amorphous Si0.71La0.2Ba0.09O0.59N0.81 by ML-DFT-r2SCAN (remark: a learned potential made the glass) → static dielectric constant 12.3